Surrogate-model predictions

We ran ML-r2SCAN+rVV10 on the NbGa3(112)/FeNi3(110) interface and found that its work of separation is 4.09 J m⁻².
We ran ML-r2SCAN+rVV10 on I41md NbP(101) on Pm-3m NiAl(110) and found that its work of separation is 2.79 J m⁻².
We ran ML-r2SCAN+rVV10 on Pb(001) on Ni2Si(100) (Co2Si type) (remark: this method has passed no lab check, and failed one on pairs that react) and found that its work of separation is 1.88 J m⁻².
We ran ML-r2SCAN+rVV10 on the Fe3Al2Si4(010)/BaSnF6(01-12) interface (remark: this method failed a lab check: work of separation) and found that its work of separation is 1.79 J m⁻².